Surrogate-model predictions

| formula | theory | remark | ideal work of separation [J/m²] |
|---|---|---|---|
| NaO(10-10)/tetragonal GeO2(110) | ML-estimated r2SCAN+rVV10 | - | 2.01 |
| BaNbO3(100)/PdSe2(001) | ML-estimated r2SCAN+rVV10 | this method failed a lab check: work of separation | 1.35 |
| PtAl(110)/PrH2(110) | ML-estimated r2SCAN+rVV10 | - | 2.37 |
| Fm-3m NaCl(100) on Fm-3m NaI(100) | ML-estimated r2SCAN+rVV10 | - | 0.18 |
| ZnTe(111)A/BaF2(111) | ML-estimated r2SCAN+rVV10 | - | 0.56 |
| Ac(111)/LaRh(001) | ML-estimated r2SCAN+rVV10 | - | 2.01 |
| Ti-ended PbTiO3(100)–Cu3Au(111) interface | ML-estimated r2SCAN+rVV10 | this method failed a lab check: a work of adhesion's change between two substrates | 0.98 |
| MoSe2(0001)/Ho2O2Se(0001) | ML-estimated r2SCAN+rVV10 | - | 0.36 |
| NbP(001)/Ba4As2O(001) | ML-estimated r2SCAN+rVV10 | this method failed a lab check: work of separation | 1.7 |
| Cu(110)/PtGe2(010) | ML-estimated r2SCAN+rVV10 | - | 2.55 |
| Sc2C(01-11)/Bi(01-12) | ML-estimated r2SCAN+rVV10 | - | 1.79 |
| Cmcm TaB(001) on P42/mnm GeO2(100) | ML-estimated r2SCAN+rVV10 | this method failed a lab check: work of separation | 2.67 |
| V3B2(100)/AlAs(110) | ML-estimated r2SCAN+rVV10 | this method failed a lab check: work of separation | 3.32 |
| hexagonal ZnS(0001)A/SrCuAs(0001) | ML-estimated r2SCAN+rVV10 | - | 0.81 |
| KBr(100)/BeO2H2(001) | ML-estimated r2SCAN+rVV10 | - | 0.41 |
| NiSb(0001)/Ti(0001) | ML-estimated r2SCAN+rVV10 | - | 4.35 |
| BaNiO3(10-10)/Li2O(111) | ML-estimated r2SCAN+rVV10 | - | 0.7 |
| CaWO4(112)/ZnCN2(110) | ML-estimated r2SCAN+rVV10 | - | 0.57 |
| AlB2(10-12)/TiSi2(001) [Cmcm] | ML-estimated r2SCAN+rVV10 | - | 2.25 |
| Fm-3m Pd(100) on P-3m1 Ag2F(10-10) | ML-estimated r2SCAN+rVV10 | - | 1.85 |
| YGe(111)/Ru(0001) | ML-estimated r2SCAN+rVV10 | - | 3.39 |
| FePt(001)/PtAs2(100) | ML-estimated r2SCAN+rVV10 | this method failed a lab check: work of separation | 3.07 |
| tetragonal ZrO2(001)/FeSe2(010) | ML-estimated r2SCAN+rVV10 | - | 0.72 |
| Ti(0001)/HfN(100) | ML-estimated r2SCAN+rVV10 | - | 3.71 |
| P63/mmc Os(0001) on C2/m In2Si2O7(110) | ML-estimated r2SCAN+rVV10 | this method failed a lab check: work of separation | 1.79 |
| P63/mmc Ti(0001) on P4/nmm ZrSiS(001) | ML-estimated r2SCAN+rVV10 | - | 3.01 |
| cubic LaAlO3(110)/MnPS3(001) | ML-estimated r2SCAN+rVV10 | - | 0.34 |
| Pm-3m ZrRu(100) on Fm-3m ThN(100) | ML-estimated r2SCAN+rVV10 | - | 3.39 |
| Im-3m Ir3Ge7(100) on Pm-3m Ti3InN(100) | ML-estimated r2SCAN+rVV10 | - | 3.12 |
| Si(111)/hexagonal GaN(0001)A | ML-estimated r2SCAN+rVV10 | - | 3.53 |
| LiI(110)/Sc2S3(001) | ML-estimated r2SCAN+rVV10 | - | 0.44 |
| NbIr(101)/BaMoO3(100) | ML-estimated r2SCAN+rVV10 | - | 3.22 |